R-3m Ca2PI(10-14) on P21/c Pb2O3(10-1) was studied in ML-r2SCAN+rVV10 with HSE06 band edges, where its hole barrier from Ca₂PI into Pb₂O₃ equals 1.10 eV.
CaAl4O9 [P2/c] was studied in ML-r2SCAN, where its static dielectric constant ε0 equals 9.1.
Within ML-r2SCAN with HSE06 band edges, Sn_Cd in Li₂CdSnS₄ [P2₁, monoclinic] (remark: further charges may be stable) is found to have a (0/+1) charge transition level above the VBM of 1.63 eV.
Within ML-RPBE, Pd₉Sn₂Te (001) [P4/mmm, tetragonal] is found to have an OH adsorption energy (RPBE) of 0.80 eV.
a film of Co₃Fe on a-HfSiO₄ was studied in ML-r2SCAN (remark: a learned potential made the glass), where its unrelaxed Wad equals 1.26 J/m².
Within ML-r2SCAN, Na₃LaN₂ (110) [I4̄2d, tetragonal] is found to have a valence band maximum below the vacuum level of 2.08 eV.
BeAu on 4H-SiC(000-1) was studied in ML-r2SCAN with HSE06 band edges (remark: this method failed a lab check), where its Ec − EF at the interface equals 1.91 eV.
Within ML-r2SCAN+rVV10, Li₂O(111) covered by Al(100) (remark: this method failed a lab check) is found to have a work of separation W_sep of 0.45 J/m².
amorphous Zr₀.₇₃Ni₀.₂₇ was studied in ML-r2SCAN (remark: a learned potential made the glass; the modulus is about 15% above a fully relaxed glass's), where its Young's modulus equals 70 GPa.
Within ML-r2SCAN, DyCuOSe [P4/nmm, tetragonal] is found to have an electronic part of the relative permittivity (εel) of 7.01.
Within ML-r2SCAN with HSE06 band edges, Zn_Si in In₂Si₄O₉ [P6₃/m, hexagonal] (Δμ at the growth limit of lowest defect ΔHf) (remark: further charges may be stable) is found to have an E_form (EF at midgap) of 1.30 eV.
the LaB₆(111)–NiAl(110) interface was studied in ML-r2SCAN+rVV10 (remark: this method failed a lab check), where its work of separation W_sep equals 1.83 J/m².
amorphous aluminum oxynitride (AlO₀.₈₃N₀.₄₄₇) was studied in ML-r2SCAN (remark: a learned potential made the glass), where its form. energy equals -2.37 eV/atom.
F_Te in B3 BeTe was studied in an ML model of the study of a defect (r2SCAN, against HSE06's band edges) (remark: further charges may be stable), where its defect formation energy E_f (EF at midgap, most favorable chemical potentials) equals 2.97 eV.
Within ML-r2SCAN, W2Sb [P63/mmc] is found to have a room-temperature resistivity of 50 μΩ·cm.
Within ML-r2SCAN, C₁₃H₁₂N₂O₅ [P1̄, triclinic] is found to have an electron band mass of 7.7 m_e.